# Surrogate-model predictions for known or invented materials (not first-principles results)

When an isolated V solute atom in tetragonal In (I4/mmm, #139) is calculated with ML-DFT-r2SCAN, the enthalpy of solution from the pure element is 0.76 eV.
When an isolated Zn solute atom in rhombohedral Sb (R-3m, #166) is calculated with ML-r²SCAN+rVV10, the enthalpy of solution from the pure element is 0.57 eV.